A fitted model's guesses for possibly hypothetical materials

an ML model of a dielectric-dependent hybrid+SOC predicts that β-Ga2O3/β-Al0.5In0.5GaO3 on β-Al1.25In0.25Ga0.5O3(001) (remark: this method failed a lab check) has a valence-band offset (first layer minus the second layer) of -0.30 eV.

ML-r²SCAN+U+rVV10 gives the sodium lead manganese chloride Na$_{2}$PbMnCl$_{6}$ (No. 146) an effective hole mass of 4.0 m_e.

ML-r²SCAN+rVV10 predicts that Cu$_{2}$SnPS$_{4}$F (No. 129) has a formation enthalpy of -0.60 eV atom⁻¹.

ML-DFT-r2SCAN gives amorphous Ge$_{31}$Si$_{14}$Se$_{55}$ (remark: a learned potential made the glass) a dielectric constant κ (static) of 13.3.

ML-DFT-r2SCAN gives amorphous Zr$_{71}$Fe$_{15}$P$_{14}$ (remark: a learned potential made the glass) a dens. of 6.49 g cm⁻³.

an ML model of the study of adsorption in HSE06 (starting from r²SCAN's structures) predicts that the (110) facet of Ti$_{8}$CoGa$_{2}$ intermetallic (No. 71) has a DFT-HSE06 adsorption energy of atomic sulfur of -3.66 eV.

ML-r²SCAN with HSE06 band edges predicts that the $\mathrm{O_{Cu}}$ defect in CuGePS (No. 160) (remark: further charges may be stable) has a trap level E$_{t}$ − E$_{v}$ (+/0) of 0.29 eV.

ML-DFT-r2SCAN predicts that Cs5InTe3 (P1) has a clamped-ion permittivity ε$_{∞}$ computed with the r2SCAN functional of 4.19.

ML-HSE06+SOC predicts that InAlN (In content 25%)/AlGaN (Al content 18.75%) (substrate: AlN(0001)) (remark: this method failed a lab check) has a conduction-band offset (second layer minus the first layer) of 0.27 eV.

ML-DFT-r2SCAN gives FeCuNi$_{3}$Ir$_{9}$Pt$_{6}$ (No. 157) a shear modulus G of 129 GPa.

ML-DFT-r2SCAN predicts that ZrMo$_{2}$ on top of Ge (110) has an interface energy per unit area of 0.05 J m⁻².

ML-DFT-r2SCAN predicts that the (0001) facet of VAl$_{3}$ intermetallic (No. 194) has a surface formation energy of 1.54 J m⁻².

ML-DFT-r2SCAN predicts that Ni$_{2}$SbTe (No. 57) has an estimated energy gap of 0.00 eV.

ML-RPBE gives the (001) facet of sodium nickel arsenide NaNi$_{2}$As$_{2}$ (No. 139) an E$_{ads}$(O) from RPBE of 0.40 eV.

ML-r²SCAN+U+rVV10 gives Ca$_{4}$ZnScOsMoO$_{12}$ (No. 59) a formation enthalpy of -2.69 eV atom⁻¹.

ML-DFT-r2SCAN predicts that amorphous As$_{15}$Te$_{52}$Se$_{10}$S$_{23}$ (remark: a learned potential made the glass) has a dielectric constant κ (static) of 22.6.

ML-r²SCAN+rVV10 predicts that Cd$_{2}$Hg$_{3}$PbCl$_{4}$O$_{4}$ (No. 8) has a bulk modulus B$_{0}$ of 47.2 GPa.

ML-r²SCAN+rVV10 predicts that andalusite-type Al$_{2}$SiO$_{5}$ (001) covered by Cu (111) (remark: this method failed a lab check) has an interface separation energy of 0.83 J m⁻².

ML-DFT-r2SCAN gives NiGa on top of Ga$_{2}$AsSb (001) an interface energy per unit area of 0.86 J m⁻².

ML-DFT-r2SCAN gives Nb$_{2}$PdCu intermetallic (No. 123) a bulk modulus B$_{0}$ of 189 GPa.

an ML model of the study of adsorption in HSE06+D4 (starting from r²SCAN's structures) predicts that the (100) surface of Y5Pt2 (Pm-3n) has an E$_{ads}$ of CO (HSE06+D4) of -3.29 eV.

ML-DFT-r2SCAN predicts that Cr$_{3}$Ca on an a-ZrO$_{2}$ substrate (remark: a learned potential made the glass; this method failed a lab check) has an effective workfunction Φ$_{eff}$ of 3.55 eV.

ML-DFT-r2SCAN gives CrPTe (No. 198) a shear modulus G of 63 GPa.

ML-DFT-r2SCAN gives the (110) surface of KGaGe (F-43m) a surface formation energy of 0.36 J m⁻².